Estimates, from a fitted model

Columns: ML-estimated band gap [electronvolts]; ML-estimated thermal conductivity [W/(m K)]; ML-estimated heat of formation [eV/atom]
Sn0.001Ge0.999 = 0.70, 26, -0.03
MgOPY = 2.4, 5.3, -2.4
Al0.9In0.1N = 5.0, 19, -1.5
Ca2GaGdSe5 = 2.3, 1.0, -1.8
AsS0.8O0.2I = 1.9, 1.0, -0.27
KCuSnSe2.5O0.5 = 1.3, 0.61, -0.8
In1.64Ga0.36CdSe4 = 1.8, 1.6, -0.69
Li4(PTe5)3 = 1.0, 1.0, -0.31
FeO8W3Zn = 1.2, 4.0, -1.9
Er0.4Tm1.6Mn2O7 = 1.9, 2.7, -2.9
Zn3CoO4 (Pmn21) = 3.0, 10, -1.7
SiC0.99N0.01 = 2.8, 220, -0.35
BiI2.76Sn0.24 = 1.3, 0.39, -0.40
KH2Sn4N3O = 2.0, 2.2, -0.37
Ho3O6Pr = 5.0, 3.0, -3.9
Eu0.8Ca0.2Mg2Bi2 = 0.27, 2.8, -0.70